ML-r²SCAN and r²SCAN+rVV10 gives hexagonal InTeCl (indium telluride chloride) (P6_3mc) a reflectance R (hν < E_g) of 0.18.
ML-r²SCAN predicts that TaNb4W5 (Pmm2) has a −ε_1/ε_2 at 633 nm of 0.2.
ML-r²SCAN gives CrMo2AlC2 (P3m1) a lowest free-carrier plasma energy of 1.5 eV.
ML-r²SCAN predicts that Mn6AlCo9GeMo3 (P-4) has a magnetization of 1.51 T.